At the ML-r2SCAN+rVV10 level, Rb3Tl2I5 (space group C2/m) shows a m_e* along c of 0.85 m_0. According to ML-r2SCAN+U, Cs3Cd2NiF9 (space group P-3m1) has a m_e* along c of 0.55 m_0. According to ML-r²SCAN, MgZn3Se4 (space group I-42m) has a m_e* along c of 0.161 m_0. According to ML-r²SCAN, Zn4Ta2O9 (space group P-3c1) has a m_e* along c of 0.52 m_0. According to ML-r2SCAN+rVV10, Ba4CaI10 (space group R-3m) has a m_e* along c of 1.31 m_0. According to ML-r²SCAN, SnTl2O3F2 (space group P31m) has a m_e* along c of 0.49 m_0. At the ML-r²SCAN level, Rb3AuGe4 (space group Pmmn) shows a m_e* along c of 0.33 m_0. At the ML-r²SCAN level, VNb3(PO4)6 (space group R3) shows a m_e* along c of 7.6 m_0. At the ML-r²SCAN level, Nd3CoAuS7 (space group Pm) shows a m_e* along c of 2.22 m_0. According to ML-r2SCAN+rVV10, BaAl2Te2S2 (space group Cccm) has a m_e* along c of 0.60 m_0. According to ML-r²SCAN, CaCdP2O7 (space group P-1) has a m_e* along c of 0.49 m_0. According to ML-r2SCAN+rVV10, Cs(NH3)2NH2 (space group C2221) has a m_e* along c of 0.46 m_0. At the ML-r²SCAN level, Mg4W3TeO16 (space group P2) shows a m_e* along c of 2.73 m_0. At the ML-r²SCAN level, LiKHfCl6 (space group P-31c) shows a m_e* along c of 16.3 m_0. At the ML-r2SCAN+U level, RaCr2VO6 (space group Cmc21) shows a m_e* along c of 4.8 m_0. According to ML-r2SCAN+rVV10, Sn2AlSbTe5 (space group Pnma) has a m_e* along c of 0.78 m_0. At the ML-r²SCAN level, CsIrO4 (space group I41/a) shows a m_e* along c of 19.7 m_0. At the ML-r2SCAN+rVV10 level, Fr2LiNdI6 (space group P-3m1) shows a m_e* along c of 2.79 m_0. According to ML-r2SCAN+rVV10, Cs2Rb4Ag3Sb3 (space group P212121) has a m_e* along c of 0.51 m_0. At the ML-r2SCAN+rVV10 level, Ba4Ga4SnTe12 (space group P-421c) shows a m_e* along c of 0.42 m_0. At the ML-r²SCAN level, KBa4NaAl2O8 (space group P1) shows a m_e* along c of 0.52 m_0. According to ML-r2SCAN+rVV10, Sr2Li5ScTe4Se2 (space group C2) has a m_e* along c of 1.17 m_0. According to ML-r²SCAN, BaCa2Hf2H14 (space group I4/mmm) has a m_e* along c of 1.01 m_0. According to ML-r2SCAN+U, Mg2ScRuO6 (space group R3) has a m_e* along c of 3.7 m_0. At the ML-r²SCAN level, barium hexafluorogermanate (space group R-3) shows a m_e* along c of 0.59 m_0. According to ML-r2SCAN+rVV10, Y2Bi4O9 (space group P-3c1) has a m_e* along c of 0.80 m_0. At the ML-r2SCAN+rVV10 level, KLiCu2Cl4 (space group I222) shows a m_e* along c of 0.70 m_0. At the ML-r2SCAN+rVV10 level, Ba2GeS4 (space group Pnma) shows a m_e* along c of 0.81 m_0. At the ML-r2SCAN+U level, Hg2FeMoO6 (space group I4/m) shows a m_e* along c of 0.60 m_0. According to ML-r²SCAN, BiRuO4F (space group C2/m) has a m_e* along c of 3.4 m_0. According to ML-r2SCAN+rVV10, Ga7GeAs3S4 (space group P42/nmc) has a m_e* along c of 0.199 m_0. According to ML-r2SCAN+rVV10, Na2Sn2PbSe2O12 (space group R-3m) has a m_e* along c of 0.84 m_0.